Task: estimate the ML-DFT-r2SCAN result for Hf6InSn [P4/mmm].
Answer: volume-normalized absorption cross section of a small nanosphere in water (400–700 nm) 15.6 μm²/μm³

Task: estimate the ML-DFT-r2SCAN result for monoclinic Ag5Ti7 [C2/m, monoclinic].
Answer: volume-normalized absorption cross section of a small nanosphere in water (400–700 nm) 15.4 μm²/μm³

Q: What does ML-DFT-r2SCAN give for Hf3Co2Pd3 [P-62m]?
A: The volume-normalized absorption cross section of a small nanosphere in water (400–700 nm) is 13.2 μm²/μm³.

Q: What does ML-DFT-r2SCAN give for cubic Tc6TaSn [Pm-3, cubic]?
A: The volume-normalized absorption cross section of a small nanosphere in water (400–700 nm) is 8.73 μm²/μm³.

Task: estimate the ML-DFT-r2SCAN result for orthorhombic LaRh3Ge2 [Imma, orthorhombic].
Answer: volume-normalized absorption cross section of a small nanosphere in water (400–700 nm) 15.9 μm²/μm³

Q: What does ML-DFT-r2SCAN give for YIn2Ga3 [I4/mmm]?
A: The volume-normalized absorption cross section of a small nanosphere in water (400–700 nm) is 8.03 μm²/μm³.

Task: estimate the ML-DFT-r2SCAN result for tetragonal Y5Ni2Ga [I4/mcm, tetragonal].
Answer: volume-normalized absorption cross section of a small nanosphere in water (400–700 nm) 20.9 μm²/μm³

Q: What does ML-DFT-r2SCAN give for monoclinic BaCaAlGeN [P2_1/m, monoclinic]?
A: The volume-normalized absorption cross section of a small nanosphere in water (400–700 nm) is 11.0 μm²/μm³.

Q: What does ML-DFT-r2SCAN give for orthorhombic Mg3AgZn2 [Cmmm, orthorhombic]?
A: The volume-normalized absorption cross section of a small nanosphere in water (400–700 nm) is 7.33 μm²/μm³.

Task: estimate the ML-DFT-r2SCAN result for orthorhombic La5Zn5CuSnRh6 [Immm, orthorhombic].
Answer: volume-normalized absorption cross section of a small nanosphere in water (400–700 nm) 14.8 μm²/μm³

Task: estimate the ML-DFT-r2SCAN result for triclinic Sr3U3Al3Sn2Ir4 [P1, triclinic].
Answer: volume-normalized absorption cross section of a small nanosphere in water (400–700 nm) 14.8 μm²/μm³

Task: estimate the ML-DFT-r2SCAN result for tetragonal ZnPd3Cu2 [P4/mmm, tetragonal].
Answer: volume-normalized absorption cross section of a small nanosphere in water (400–700 nm) 20.2 μm²/μm³

Task: estimate the ML-r2SCAN+rVV10 result for tetragonal Sc5NCl8 [P4/mmm, tetragonal].
Answer: volume-normalized absorption cross section of a small nanosphere in water (400–700 nm) 17.7 μm²/μm³

Task: estimate the ML-r2SCAN+rVV10 result for Sr2Pt4Bi3Sb [P-4m2].
Answer: volume-normalized absorption cross section of a small nanosphere in water (400–700 nm) 22.3 μm²/μm³

Task: estimate the ML-r2SCAN+rVV10 result for monoclinic Mg6CoN [C2/m, monoclinic].
Answer: volume-normalized absorption cross section of a small nanosphere in water (400–700 nm) 14.9 μm²/μm³

Q: What does ML-DFT-r2SCAN give for tetragonal Zr5ZnGe2 [I4/mcm, tetragonal]?
A: The volume-normalized absorption cross section of a small nanosphere in water (400–700 nm) is 17.2 μm²/μm³.

Task: estimate the ML-r2SCAN+rVV10 result for cubic ScTiV2Te2Se2 [F-43m, cubic].
Answer: volume-normalized absorption cross section of a small nanosphere in water (400–700 nm) 9.9 μm²/μm³

Q: What does ML-DFT-r2SCAN give for tetragonal SrMnNiAs2 [I-4m2, tetragonal]?
A: The volume-normalized absorption cross section of a small nanosphere in water (400–700 nm) is 16.9 μm²/μm³.

Task: estimate the ML-DFT-r2SCAN result for trigonal Mg3Ga4Al2 [P3m1, trigonal].
Answer: volume-normalized absorption cross section of a small nanosphere in water (400–700 nm) 6.03 μm²/μm³

Q: What does ML-DFT-r2SCAN give for La2Mg6TiGa11Cu2 [P21/m]?
A: The volume-normalized absorption cross section of a small nanosphere in water (400–700 nm) is 11.5 μm²/μm³.

Task: estimate the ML-DFT-r2SCAN result for cubic Ba6Pt13Zn4 [Im-3m, cubic].
Answer: volume-normalized absorption cross section of a small nanosphere in water (400–700 nm) 15.4 μm²/μm³

Q: What does ML-DFT-r2SCAN give for TaNb20Ge16Ru3 [P63/mmc]?
A: The volume-normalized absorption cross section of a small nanosphere in water (400–700 nm) is 12.5 μm²/μm³.

Task: estimate the ML-DFT-r2SCAN result for YLaMgAu [F-43m].
Answer: volume-normalized absorption cross section of a small nanosphere in water (400–700 nm) 22.9 μm²/μm³

Q: What does ML-DFT-r2SCAN give for orthorhombic Y3Pt4Sn4 [Immm, orthorhombic]?
A: The volume-normalized absorption cross section of a small nanosphere in water (400–700 nm) is 15.2 μm²/μm³.